These calculated values have been blurred a little, so none is exact.

For reference, the approximate DFT-r2SCAN highest TS energy among impurity hops for Ga migration by the vacancy mechanism in TiO2 (P42/mnm, rutile, on Ti's site, paired with a vacancy of Ti, charge -5) (remark: The guest and the vacancy have formal charges of one sign, so they may repel, and be kept together only by the definition) is 1.51 eV.
The approximate DFT-HSE06 prediction for the metastable (−/0) thermodynamic transition level above the valence band edge of O replacing N (O_N) in beta-Si3N4 (P6_3/m, No. 176) (remark: the host may rearrange around O_N(-1)) is about 4.08 eV.
Q: What is the approximate DFT-HSE06 highest TS energy among impurity hops for S migration by the vacancy mechanism in Al2O3 (R-3c, corundum, on O's site, paired with a vacancy of O, charge +2)? A: about 2.25 eV.
Entry for the KTa0.25Sb0.75O3–Sr0.5Pb0.5Zr0.5Hf0.5O3 heterointerface on a (001) BaSn0.25Ti0.75O3 substrate (remark: this method failed a lab check: barrier for electrons): approximate dielectric-dependent hybrid + SOC conduction-band offset (Sr0.5Pb0.5Zr0.5Hf0.5O3 minus KTa0.25Sb0.75O3) = 3.12 eV.
In the approximate DFT-r2SCAN description of diffusion of interstitial Ti in tetragonal ZrSiO4 (I4_1/amd, No. 141, zircon-type, q = +2, unpaired electrons: 2), the upper bound on the 3D migration barrier is about 2.53 eV.
Using approximate DFT-HSE06, we find that the binding energy of the complex for neutral pair from neutral constituents (positive means attraction) for Mo on In's site next to interstitial O in bixbyite In2O3 (Ia-3) is about 2.5 eV.
The entry for Y replacing La next to N replacing O (Y_La–N_O) in hexagonal La2O3 (P-3m1, No. 164) (remark: the host may rearrange around N_O–Y_La(+4); the host may rearrange around N_O–Y_La(+3)) records the approximate PBE0 (3+/4+) thermodynamic transition level above the valence band edge as about 2.02 eV.
The value we adopt for the approximate DFT-HSE06 migration barrier in all three dimensions of diffusion of interstitial In in cubic ZnS (F-43m, No. 216, zinc-blende, q = +3) (remark: In r2SCAN a form with the displaced host atom further from the guest, or the host further rearranged, lies up to 0.3 eV below the lowest compact form) is 2.01 eV.
For reference, the approximate DFT-r2SCAN binding energy of the complex for Mg_Al (q = -1) + Mg_Al (q = 0) → (Mg_Al-Mg_Al) (q = -1) (positive means attraction) for Mg replacing Al next to Mg replacing Al (Mg_Al–Mg_Al) in wurtzite AlN is 0.0 eV.
Method: approximate DFT-HSE06; property: bulk-to-interface segregation energy ΔE_seg (Si0.5Ge0.5 bulk reference); structure: Pb in place of Ge or Si at the interface of Si0.5Ge0.5 on Ge(001) (1.55×10¹⁴ per cm²) (remark: the alloy is an ordered stand-in); value: about -0.09 eV.
The approximate r2SCAN (Ansatz, on VASP's structure, k points: 4) functional places the energy of segregation from the bulk for the Se-doped a-Pt0.50Si0.50/Si contact (sample 1, dopant on Si site 1 in plane 1, with 4 Si neighbors) at -1.68 eV.
For Zr replacing Al next to C replacing O (Zr_Al–C_O) in corundum (Al2O3) (remark: C_O–Zr_Al(+7) has rearranged away from the named sites; C_O–Zr_Al(+7) may not be converged; the host may rearrange around C_O–Zr_Al(+7); C_O(+6) may not be converged), the binding energy of the complex for C_O (q = +6) + Zr_Al (q = +1) → (C_O-Zr_Al) (q = +7) (positive means attraction) expected from approximate PBE0 is about -2.82 eV.
The approximate DFT-HSE06 result for the binding energy of the complex for neutral pair from neutral constituents (positive means attraction) of O replacing N next to Fe replacing Ga (O_N–Fe_Ga) in α-GaN is about 1.60 eV.
Result for diffusion of the P_As-V_As complex in tetragonal ordered In0.5Ga0.5As (P-4m2, No. 115, ordered zinc-blende, q = +1), approximate DFT-r2SCAN level, migration energy barrier Em parallel to the (0 0 1) plane: 2.42 eV.
If approximate DFT-HSE06 is used for diffusion of interstitial In in cubic Sc2O3 (Ia-3, No. 206, bixbyite, q = +1), the resulting migration barrier in all three dimensions is about 1.23 eV.
When diffusion of interstitial F in tetragonal TiO2 (P4_2/mnm, No. 136, rutile, q = +1) (remark: At the highest saddle the closed shell isn't the lowest electronic state) is treated with approximate DFT-HSE06, the migration energy along [1 -1 0] is about 3.00 eV.
Density functional theory with approximate DFT-r2SCAN puts the bulk-to-interface segregation energy ΔE_seg (GaAs bulk reference) for a substitutional Mn impurity (Al or Ga site) at the Al0.5Ga0.5As/GaAs(001) interface (2D concentration of 1.56×10¹⁴ atoms per cm²) at about -0.01 eV.
For the solute segregation energy ΔE_seg referenced to a bulk-like site in Si for Tl substituting for Si at the interface between GaP and the Si(001) substrate (2D concentration of 0.84×10¹⁴ atoms per cm²), the approximate DFT-r2SCAN value is about -0.7 eV.
